These calculated values have been blurred a little, so none is exact

Crystal & Symmetry & Case & Functional & Remark & Result \\
\hline
HfZrO$_4$ & Pc, #7 & Ta-Sr pair (Ta$_\text{Hf}$–Sr$_\text{Hf}$), alloy in an ordered configuration & approximate DFT-HSE06 & the host may rearrange around Sr_Hf–Ta_Hf(+1) & transition level above valence band (+1/-1) 1.21 eV \\
alpha-Al2O3 & R-3c & C on Al's site next to Hf on Al's site & approximate DFT-HSE06 & C_Al–Hf_Al(-3) has rearranged away from the named sites; the host may rearrange around C_Al–Hf_Al(-3); the host may rearrange around C_Al(-3) & binding energy (positive if they attract) (C_Al(-3) + Hf_Al(0) → C_Al–Hf_Al(-3)) 2.93 eV \\
β-Ga$_2$O$_3$ & C2/m, #12 & Si-Cl pair (Si$_\text{Ga}$–Cl$_\text{O}$) & approximate DFT-HSE06 & - & binding energy (positive if they attract) (Cl_O(+1) + Si_Ga(+1) → Cl_O–Si_Ga(+2)) -0.79 eV \\
wurtzite GaN & - & vacancy-P pair (V$_\text{N}$–P$_\text{N}$) & approximate DFT-HSE06 & - & transition level above valence band (+3/+1) 0.15 eV \\
baddeleyite-type HfO$_2$ & - & Sn-In pair (Sn$_\text{Hf}$–In$_\text{Hf}$) & approximate DFT-HSE06 & the host may rearrange around In_Hf–Sn_Hf(+1); the host may rearrange around In_Hf(+1) & binding energy (positive if they attract) (Fermi level at the host's own trapped hole's level) -0.13 eV \\
β-SiC & - & B-B pair (B$_\text{Si}$–B$_\text{C}$) & approximate DFT-HSE06 & - & binding energy (positive if they attract) (B_C(0) + B_Si(0) → B_C–B_Si(0)) 1.59 eV \\
c-Si & - & Li-Zn pair (Li$_\text{i}$–Zn$_\text{Si}$) & approximate DFT-HSE06 & at or just beyond a band edge in HSE06 & transition level above valence band (+1/0) -0.31 eV \\
c-BN & - & Si-S pair (Si$_\text{B}$–S$_\text{N}$) & approximate DFT-HSE06 & - & transition level above valence band (+1/0) 4.82 eV \\
low quartz (SiO$_2$) & - & P-B pair (P$_\text{Si}$–B$_\text{Si}$) & approximate DFT-HSE06 & - & binding energy (positive if they attract) (between neutral defects) 5.82 eV \\
beta-Si$_3$N$_4$ & P6$_3$/m, #176 & vacancy-Ge pair (V$_\text{N}$–Ge$_\text{Si}$) & approximate DFT-HSE06 & - & binding energy (positive if they attract) (Ge_Si(0) + v_N(+3) → Ge_Si–v_N(+3)) 0.05 eV \\
2H-MoS2 & P63/mmc & F on S's site next to N on S's site & approximate DFT-HSE06 & - & binding energy (positive if they attract) (F_S(+1) + N_S(-1) → F_S–N_S(0)) 1.18 eV \\
monoclinic ZrO2 & P21/c & Ca on Zr's site next to Hf on Zr's site & approximate DFT-HSE06 & the host may rearrange around Ca_Zr–Hf_Zr(0) & transition level above valence band (0/-2) 1.36 eV \\
bixbyite In2O3 & Ia-3 & F on O's site next to a vacancy of In & approximate DFT-HSE06 & the host may rearrange around F_O–v_In(+2); the host may rearrange around v_In(+1) & binding energy (positive if they attract) (F_O(+1) + v_In(+1) → F_O–v_In(+2)) 0.29 eV \\
hexagonal GeO$_2$ & - & Y-Y pair (Y$_\text{Ge}$–Y$_\text{Ge}$) & approximate DFT-HSE06 & Y_Ge can rearrange into a lower defect; the host may rearrange around Y_Ge(+2); a lower state of Y_Ge(+2) may be missing & binding energy (positive if they attract) (Fermi level at the host's own trapped hole's level) -0.49 eV \\
zircon-type HfSiO$_4$ & - & diffusion of interstitial Ar, neutral charge state & approximate DFT-HSE06 & - & migration barrier (along [0 0 1]) 0.26 eV \\